ML-r2SCAN+D3 gives melt-quenched amorphous Ge35Sb12Se23S30 (remark: a learned potential made the glass) an E_form of -0.2 eV atom⁻¹. ML-DFT-HSE06 predicts that MgSnAs (R-3m) has a predicted band gap of 0.0 eV. ML-DFT-r2SCAN gives Mg2YO3 (Immm) a formation energy per atom of -2.9 eV atom⁻¹. ML-r2SCAN+rVV10 predicts that orthorhombic Sr2GeCu (Fmm2) has a shear modulus of 21 GPa. ML-r2SCAN+rVV10 with HSE06 band edges predicts that a Cl(Se) center in triclinic GaSe2 (P1) (remark: further charges may be stable) has a (0/-1) acceptor level above the valence band of 1.0 eV. ML-DFT-r2SCAN predicts that monoclinic Pt8Sb2P (C2/m) has a plasma energy of 3.8 eV. ML-DFT-r2SCAN gives N in Rh at 800 K a grain boundary segregation free energy of -0.9 eV. ML-r2SCAN with HSE06's shift gives amorphous Al71Mg18Na11 oxide (remark: a learned potential made the glass; this method failed a lab check) a predicted optical band gap (Tauc) of 5.1 eV. ML-DFT-r2SCAN predicts that PbLiScSe3 (Cmcm) has a m_h* of 0.6 m₀. ML-r2SCAN+rVV10 with HSE06 band edges predicts that HfB2 (0001) on a MgB9N (0001) substrate (remark: this method failed a lab check) has a Φ_Bn of 0.9 eV. ML-DFT-r2SCAN gives cubic Cu3Al7 (Im-3m) a plasma energy of 6.2 eV. ML-HSE06+SOC gives an In0.375Ga0.625As0.3125Sb0.6875/In0.1875Al0.8125As0.5625Sb0.4375 heterostructure, strained to InP (001) (remark: this method failed a lab check) an E_c(In0.1875Al0.8125As0.5625Sb0.4375) - E_c(In0.375Ga0.625As0.3125Sb0.6875) of 0.5 eV. ML-DFT-r2SCAN gives the orthorhombic dibismuth tetroxide (010) surface (Pnna) (from the bulk band edges) an ionization potential of 5.6 eV. ML-r2SCAN+rVV10 gives monoclinic P12H8CdN4O2 (P21/c) a shear modulus of 9 GPa. ML-r2SCAN+rVV10 predicts that the cubic ordered Cd0.75Hg0.25Se (100) surface (P-43m) (from the bulk band edges) has an ionization potential of 5.6 eV. ML-DFT-r2SCAN gives rhombohedral Mg3GaRhO6 (R3m) (at a temperature of 300 K) a lattice contribution to thermal conductivity in the isotopically pure limit of 32 W m-1 K-1. ML-r2SCAN with HSE06 band edges gives interstitial Ca in As2Ca4S9 (P-3c1) (in the growth that favours it most) (remark: further charges may be stable) an energy of defect formation with the Fermi level at the gap centre of 1.8 eV. ML-HSE06+SOC gives In0.25Al0.125Ga0.625As/In0.8125Ga0.1875P on InP(110) (remark: this method failed a lab check) an E_v(In0.25Al0.125Ga0.625As) - E_v(In0.8125Ga0.1875P) of 0.4 eV. ML-GW (G₀W₀@HSE06) predicts that monoclinic Ag3RhHfO5 (Pc) has a predicted band gap of 2.3 eV. ML-DFT-r2SCAN predicts that trigonal ZnCd4HgTe6 (P3m1) has a m_h* of 0.7 m₀. ML-DFT-r2SCAN gives amorphous SiO2/HfO2 with a mixed-oxide dipole layer (75% Rb, 25% Pr) (remark: a learned potential made the glass; this method failed a lab check; the HfO2 is largely crystalline) a ΔV_T of -1.78 V. ML-r2SCAN+rVV10 gives Y6SnSb2 (P-62m) a shear modulus of 38 GPa. ML-DFT-r2SCAN predicts that a neutral Va(Lu) center in hexagonal LuSiB (P-6m2) (in the lutetium-rich limit) has a defect formation enthalpy ΔH_f of 3.9 eV. an ML model of the study of adsorption in HSE06+D4 (starting from r2SCAN's structures) predicts that the (0001) surface of Cu23O12 (P-3m1) has an OH adsorption energy (HSE06+D4) of 0.8 eV.